Estimates, from a fitted model

For each compound: ML-estimated direct gap [eV]; ML-estimated formation energy [eV per atom]; ML-estimated incompressibility [GPa]; ML-estimated characteristic Debye temperature [K]
SiGe0.18Sn5.82Te10: 0.52 -0.25 28.3 152
C3N: 3.0 0.19 40.2 520
MgAg2O4: 1.9 -0.90 120 393
Zn0.09Cd0.91O: 2.1 -1.36 146 342
Sr0.4Ca0.6TiO3: 3.9 -3.46 172 588
SrInCuSe3: 2.0 -1.12 44.5 210
GeS0.17Se0.83: 1.2 -0.29 37.1 229
Eu2Lu2Mn2IrO11: 1.1 -2.78 169 366
K14Ag3Ge3Bi3O19: 3.5 -1.58 37.0 246
CoLi6S4: 2.6 -1.31 45.2 446
Eu3Si2Ag2Se8: 2.1 -1.23 42.1 193
La1.12Nd0.88O3: 5.8 -3.75 129 376
Sn0.79Al0.21S: 1.8 -0.67 32.7 231
YPbO3: 2.7 -2.52 123 350
BaAg2PbS3.2O0.8: 1.5 -0.87 39.5 179
GeS0.69Se0.31: 1.4 -0.34 38.4 251